Estimated by a model fitted to DFT

Formula  Theory  Remark  Work of separation [J/m²]
Ru5Si3(110) [Pbam] on top of Mg2Ge(111) [Fm-3m]  ML-predicted r2SCAN+rVV10  this method failed a lab check: work of separation  2.5
NbSe2(0001) [P63/mmc] on top of 4H SiC(0001)A  ML-predicted r2SCAN+rVV10  this method failed a lab check: work of separation  1.3
Cu(001) on PbWO4(101) (scheelite structure)  ML-predicted r2SCAN+rVV10  this method failed a lab check: a work of adhesion's change between two substrates  0.7
PtSi(210) covered by Pt3Sn(111)  ML-predicted r2SCAN+rVV10  this method has passed no lab check, and failed one on pairs that react  2.9
LiYF4(101) covered by TiN(001)  ML-predicted r2SCAN+rVV10  this method failed a lab check: a work of adhesion's change between two substrates  0.6
P6/mmm HfB2(0001) on Pnma LaRhO3(100)  ML-predicted r2SCAN+rVV10  this method failed a lab check: work of separation  6.1
Ru5Si3(110) [Pbam] on top of Pd(110) [Fm-3m]  ML-predicted r2SCAN+rVV10  -  4.6
BaSnO3(110) [Pm-3m] on top of IrAs3(110) [Im-3]  ML-predicted r2SCAN+rVV10  -  1.7
TiC(001) covered by La(001)  ML-predicted r2SCAN+rVV10  this method has passed no lab check, and failed one on pairs that react  2.2
Fm-3m CeO2(111) on Fdd2 PtF4(110)  ML-predicted r2SCAN+rVV10  -  1
Na2O(111) covered by Ce(111)  ML-predicted r2SCAN+rVV10  this method failed a lab check: a work of adhesion's change between two substrates  1
ThIr5(10-10) [P6/mmm] on top of BaTe3(100) [P-421m]  ML-predicted r2SCAN+rVV10  this method failed a lab check: work of separation  2.8
CoSi(100) [P213] on top of W5Si3(100) [I4/mcm]  ML-predicted r2SCAN+rVV10  -  2.9
TiO2(100) [P42/mnm] on top of PbSe(100) [Fm-3m]  ML-predicted r2SCAN+rVV10  -  0.3
Pd3Sn(100) [Pm-3m] on top of TiRe(110) [Pm-3m]  ML-predicted r2SCAN+rVV10  -  4.5
BaZrN2(001) [P4/nmm] on top of Sr2In2O5(100) [Ima2]  ML-predicted r2SCAN+rVV10  -  2